Surrogate-model predictions

| Crystal | Functional | Remark | Work per unit area to separate the interface into two free surfaces [J m-2] |
|---|---|---|---|
| ZrTe(10-11) (P-6m2) grown on ZnTe(110) (F-43m) | ML-r2SCAN+rVV10 | this method failed a lab check: work of separation | 1.32 |